Estimated by a model fitted to DFT

m-zirconium(IV) oxide, complex formed by silicon on the oxygen site and a zirconium-site vacancy (SiO–VZr) by ML-predicted HSE06 -> pair binding energy for Si_{O}⁴⁺ + V_{Zr}⁴⁻ → (Si_{O}-V_{Zr})⁰ (isolated defects minus complex) 5.99 eV
α-quartz SiO2 (P3221), Hf on Si's site next to Y on Si's site by ML-estimated HSE06 -> pair binding energy for Hf_{Si}⁰ + Y_{Si}¹⁺ → (Hf_{Si}-Y_{Si})¹⁺ (isolated defects minus complex) 0.75 eV
beta-carborundum, complex formed by antimony on the silicon site and vanadium on the silicon site by ML-predicted HSE06 (remark: shallow levels aren't counted) -> trap level Et − Ev (0/1+) 1.51 eV
sapphire (aluminum(III) oxide), complex formed by carbon on the aluminum site and niobium on the aluminum site (CAl–NbAl) by surrogate HSE06 -> pair binding energy for C_{Al}³⁻ + Nb_{Al}²⁻ → (C_{Al}-Nb_{Al})⁵⁻ (isolated defects minus complex) 2.5 eV